compound; space group; system; method; remark; result
Ta₄AsS; Pmma; -; ML-r2SCAN+rVV10; -; shear modulus 68 GPa
PbZr0.75Ti0.25O3/KTaO3 on BiScO3(001); -; -; an ML model of a dielectric-dependent hybrid + SOC; this method failed a lab check; hole barrier from the first layer into the second 0.90 eV
KNaTe; Pnma; Ca on Na's site; ML-r2SCAN+rVV10 with HSE06 band edges; further charges may be stable; transition level above valence band (+1/0) 2.87 eV
crystalline W3Pt on amorphous Al2O3; -; -; ML-r²SCAN; a learned potential made the glass; unrelaxed work of separation 2.54 J/m²
Sc2HfGe2; P4/mbm; -; ML-r²SCAN; -; predicted band gap 0.00 eV
ErBi₂O₄Cl; P4/mmm; point defect N_O; ML-HSE06; "further charges may be stable; 4f levels left out"; transition level above valence band (0/-1) 1.34 eV
La₃RuSn; Pnma; -; ML-r²SCAN; -; energy of formation -0.62 eV per atom
MoSi on an a-HfO₂ substrate, interfacial oxygen 4.5 nm⁻²; -; -; ML-r²SCAN; "a learned potential made the glass; this method failed a lab check"; effective work function 4.46 eV